# Predictions of a model fitted to DFT for known or invented materials (not simulated directly)

ML-r2SCAN+rVV10 predicts that a-Zn0.79W0.15Ge0.06Ox (remark: a learned potential made the glass) has a formation energy of -1.76 eV per atom. ML-r2SCAN+rVV10 gives a-Se0.44As0.35Y0.21 (remark: a learned potential made the glass) a formation energy of -0.79 eV per atom. ML-r2SCAN+rVV10 predicts that amorphous silicon aluminum oxynitride (Si0.59Al0.41O0.806N0.659) (remark: a learned potential made the glass) has a formation energy of -2.13 eV per atom. ML-DFT (r2SCAN) predicts that Ni0.8Co0.08P0.06La0.06 amorphous alloy (remark: a learned potential made the glass) has a formation energy of -0.06 eV per atom. ML-r2SCAN+rVV10 predicts that a-Al0.79Mg0.21Ox (remark: a learned potential made the glass) has a formation energy of -3.18 eV per atom. ML-r2SCAN+rVV10 gives amorphous silicon strontium aluminum zirconium oxynitride (Si0.28Sr0.26Al0.23Zr0.23O0.544N0.721) (remark: a learned potential made the glass) a formation energy of -2.17 eV per atom. ML-r2SCAN+rVV10 gives a-C0.87B0.13 (2.116 g/cc) (remark: a learned potential made the glass) a formation energy of 0.53 eV per atom. ML-r2SCAN+rVV10 gives amorphous Sb51As11Se38 (remark: a learned potential made the glass) a formation energy of -0.06 eV per atom. ML-r2SCAN+rVV10 predicts that a-Si0.53N0.29H0.12O0.06 (2.185 g/cc) (remark: a learned potential made the glass) has a formation energy of -0.66 eV per atom. ML-r2SCAN+rVV10 gives a-Te0.68Ge0.22S0.1 (remark: a learned potential made the glass) a formation energy of 0.03 eV per atom. ML-r2SCAN+rVV10 predicts that a-Ba0.96Si0.04Ox (remark: a learned potential made the glass) has a formation energy of -2.79 eV per atom. ML-DFT (r2SCAN) gives iron-zirconium amorphous alloy (80 at.% Fe and 20 at.% Zr) (remark: a learned potential made the glass) a formation energy of 0.06 eV per atom.